Rough figures, taken from calculations and perturbed at random.

Applied to CdZnTe2 (100) [zincblende (110)] deposited on CaF2 (110), approximate r2SCAN+rVV10 with HSE06 band edges gives the conduction offset (film less substrate) as about -3.47 eV.
Q: What is the approximate r2SCAN (Ansatz, on VASP's structure, k points: 4) shift of the electron barrier for the selenium dopant replacing silicon at site 1 of atomic plane 1 (coordinated by 4 Si) at the interface between silicon and amorphous Pt0.50Si0.50, sample 1? A: about -0.7 eV.
Approximate r2SCAN | interstitial Na at the Si0.5Ge0.5/Ge(001) interface (0.78×10¹⁴/cm²) (remark: the alloy is an ordered stand-in) | segregation energy (from the interior of Si0.5Ge0.5) | about 0.00 eV
The approximate r2SCAN+rVV10 with HSE06 band edges data give the valence offset (film less substrate) for Sb2S3 (100) deposited on Cu2SiSe3 (010) as -1.32 eV.
The table lists the approximate PBE0 transition level above valence band (+2/0) for Al on Mg's site next to interstitial H in MgO (Fm-3m) as 4.80 eV.
Property: binding energy (positive if they attract) (Ge_Si(0) + v_C(-2) → Ge_Si–v_C(-2)); system: a C vacancy neighboring Ge substituting for Si in 4H-SiC; approximate r2SCAN value: 0.30 eV.
At the approximate HSE06 level, the partition energy (inside Ge less inside Si) for Ge on (110) Si with Se substitution for either Ge or Si at the interface (1.59×10¹⁴/cm²) is -0.2 eV.
For reference, the approximate HSE06 binding energy (positive if they attract) (Fermi level at the conduction band's bottom) for O substituting for S neighboring N substituting for S in tungstenite (WS2) (P6_3/mmc) is -0.13 eV.
The free energy of segregation to grain boundaries for O dissolved in Pt at 700 K, according to approximate r2SCAN, is about -0.53 eV.
For diffusion of Zr-site Mo via Zr vacancies in rock-salt ZrN (Fm-3m) (remark: The lowest form has the vacancy as far from the guest as the definition allows, so they may repel, and be kept together only by the definition), the top of the highest hop in which the guest moves at the approximate r2SCAN level of theory is 4.14 eV.
For the metastable transition level below conduction band (+2/+1) for S substituting for O neighboring La substituting for Hf in m-HfO2 (remark: a level of La_Hf–S_O may be missing), the approximate HSE06 value is about 4.4 eV.
Note that the approximate r2SCAN with HSE06 band edges electron barrier for the TaRh3/3C-SiC (110) interface (remark: this method failed its lab check) is 1.2 eV.
Modelling substitutional Sn on the Si site (site 1, 4 Ti and 3 Ge neighbors) in the amorphous Ti0.62(Si,Ge)0.38 contact film on Si0.5Ge0.5 (sample 3) with approximate r2SCAN (VASP, unrelaxed, spin orbit: False), one finds that the shift of the electron barrier is -0.02 eV.
Checked the approximate HSE06 migration barrier (in all three dimensions) for interstitial Mg (Mg_i) diffusion in AlAs (q = +2) and got about 1.61 eV.
For Cl migration by the vacancy mechanism in Al2O3 (C2/m, θ-phase, on O's site, paired with a vacancy of O, charge +1) (remark: At the highest saddle the closed shell isn't the lowest electronic state), the approximate r2SCAN migration barrier (along [0 1 0]) is 4.03 eV.
Approximate HSE06 predicts the transition level above valence band (0/-1) for H at an interstitial site neighboring Cl substituting for S in 2H-MoS2 to be 1.45 eV.
Using approximate r2SCAN, we find that the metastable transition level above valence band (+3/+2) for C substituting for O in cassiterite (SnO2) is -0.21 eV.
